Every entry in this file is a machine-learned estimate of what the listed functional would return, not a calculated or measured result. Some random noise has been added.

The ML-predicted r2SCAN+rVV10 value of the relaxed work of adhesion for an overlayer of TiN(001) on sinoite-type Si2N2O(110) with S at an areal density of 7.1 nm^-2 at the buried interface (remark: this method failed its lab check) is 0.70 J/m2.
In this work, the binding energy (energy released when two neutral defects form a neutral pair) for a pair of adjacent defects in monolayer MoTe2 comprising an adsorbed Zn atom and a single As atom replacing Te at the ML-predicted HSE06 level is about 1.7 eV.
Property: pairwise binding energy; system: the nearest-neighbour configuration of the Sb-on-Al substitution and the O interstitial in AlN (P63mc) (remark: all defects neutral); ML-predicted HSE06 value: about 3.0 eV.
The ML-predicted r2SCAN functional places the best-site segregation energy for the amorphous Mg0.8Al0.2O1.1/Si(001) interface with C at an interstitial site (remark: an idealized interface; a learned potential made the glass) at -0.3 eV.
ML-predicted HSE06 predicts the defect-defect binding energy for W occupying one Ge site adjacent to Nb at an interstitial site in SiGe, ordered as zinc blende (the real alloy is random) (remark: all defects neutral) to be 2.0 eV.
ML-predicted r2SCAN predicts the segregation energy (final minus initial energy as the dopant leaves the semiconductor interior for the best interface site) for V3Ge on Si(111) with one Sb atom in place of a host Si atom at the interface (remark: an idealized interface) to be -0.50 eV.
For reference, the ML-predicted HSE06 pair dissociation energy (energy needed to split the neutral pair into isolated neutral defects) for a pair of adjacent defects in germanium comprising the W interstitial and interstitial B is about 2.11 eV.
Within ML-predicted r2SCAN, the work of adhesion (energy per area to part the interface into relaxed surfaces, leaving the impurity where the energy is lower) for a film of Au(111) on Mo-ended MoB2(0001) (rhombohedral MoB2 structure) with 1.8 atoms of S per square nanometre at the interface (remark: not checked against measurements) comes to 2.6 J/m².
For the total complex binding energy (summed formation energies of the neutral constituents minus that of the neutral cluster) for the vacancy-dopant cluster InGaV in Si (Fd-3m), the ML-predicted HSE06 value is about 3.2 eV.
ML-predicted r2SCAN relaxed interfacial work of separation for the Mg(0001)/rock salt-type NbC(001) interface with H at an areal density of 3.6 nm^-2 (remark: not checked against measurements): 1.57 J/m2.
Q: What is the ML-predicted r2SCAN relaxed work of separation (impurity left on the energetically preferred surface) for Ag(111) deposited over Cl at 2/3 monolayer coverage on Ti-ended Ti2SC(0001) (211 MAX structure) (remark: not checked against measurements)? A: 0.2 J/m2.
ML-predicted HSE06 puts the pairwise binding energy for the Cl_i defect and a single Fe interstitial in adjacent positions in the Ge lattice (remark: all defects neutral) at 0.6 eV.
Q: What is the ML-predicted r2SCAN relaxed work of separation for TiN(001) in contact with B-ended aluminium diboride-type MgB2(0001) across an interface containing F at 0.41 monolayer coverage (remark: not checked against measurements)? A: about 0.50 J/m².
